# Approximate values from a learned model for known or invented materials (not first-principles results)

Compound  Symmetry  Case  Method  Remark  Result
Pd(001) bonded to layered boron nitride-structured BN(0001)  -  -  ML-r2SCAN+rVV10  this method failed a lab check  interface separation energy 0.64 J m⁻²
Y3GaAs4  Pmn21  (010) surface  an ML model of the study of adsorption in HSE06+D4 (starting from r2SCAN's structures)  -  HSE06+D4 adsorption energy of sulfur -1.21 eV
a-HfO2/CoSi3 interface, with 2 O/nm² at the interface  -  -  ML-r2SCAN  a learned potential made the glass  unrelaxed work of adhesion 2.68 J m⁻²
HfNi3  P2/m  -  ML-r2SCAN  -  intrinsic resistivity at 300 K 18.6 uOhm cm
amorphous silicon yttrium aluminum titanium oxynitride (Y/(Si+Y+Al+Ti) = 0.26, Al/(Si+Y+Al+Ti) = 0.25, Ti/(Si+Y+Al+Ti) = 0.08, N/(N+O) = 0.36)  -  -  ML-r2SCAN  a learned potential made the glass  ΔEf -2.52 eV/atom
SrAu2In2  P4/nmm  -  ML-r2SCAN  without LO-TO splitting  top zone-centre optical mode 153 cm⁻¹
Ra2NiTeO6  P-1  (011) surface  ML-r2SCAN  -  ionization potential 4.43 eV
Ca2PtSnO6  P21/c  platinum-on-tin antisite (Pt(Sn))  ML-r2SCAN with HSE06 band edges  further charges may be stable  (0/1−) defect level above the top of the valence band 2.44 eV
SrMg2Ga2  I4/mmm  -  ML-r2SCAN  -  plasma frequency 5.07 eV
BaTeO2(SO4)  P1  -  ML-HSE06  -  high-frequency dielectric constant ε∞ 3.02
Mg2Nb4Al4GeO16  Pnnm  (001) surface, from the bulk band edges  ML-r2SCAN  -  ionization potential 5.00 eV
Sr2MnCrN4(111) slab  Pmmn  from the bulk band edges  ML-HSE06  -  ionization potential 3.25 eV
Cr3VO6  I-4c2  -  ML-r2SCAN+U and HSE06  -  high-frequency dielectric constant ε∞ 5.04
BaCd(111) slab  Pm-3m  -  ML-r2SCAN  -  surface formation energy 0.51 J m⁻²
Zr6Te2N(201) slab  C2/m  -  ML-r2SCAN  -  surface formation energy 1.36 J m⁻²
a-SiO2/a-HfO2 (oxide layer: 50% Lu + 50% Zr)  -  -  ML-r2SCAN  a learned potential made the glass; this method failed a lab check; the HfO2 is largely crystalline  Vth change -0.143 V
amorphous Se0.58Na0.22S0.2  -  -  ML-r2SCAN with HSE06's shift  a learned potential made the glass; this method failed a lab check  estimated band gap energy by the Tauc method 1.65 eV
C13H21NO2  P-1  -  ML-r2SCAN+rVV10  -  mh* 12.1 mₑ
Ca0.5Pb0.5TiO3/LaGa0.5Sc0.5O3 on LaAlO3(001)  -  -  an ML model of a dielectric-dependent hybrid with spin–orbit coupling  this method failed a lab check  Ec(LaGa0.5Sc0.5O3) - Ec(Ca0.5Pb0.5TiO3) 2.85 eV
Hf4CoSiNiAu27  P-3m1  -  ML-r2SCAN  -  plasma frequency 3.66 eV
NbO(100)/GaGeTe(0001) interface  -  -  ML-r2SCAN+rVV10  this method failed a lab check  work of separation per unit area 1.42 J m⁻²
LaNb2O6  C2/m  -  ML-r2SCAN  -  estimated energy gap 0.00 eV
Pd9ZnBi2(10-12) slab  P-3  -  ML-r2SCAN  -  surface formation energy 1.20 J m⁻²
Sb6O8Se  R-3  -  ML-HSE06  -  estimated energy gap 2.84 eV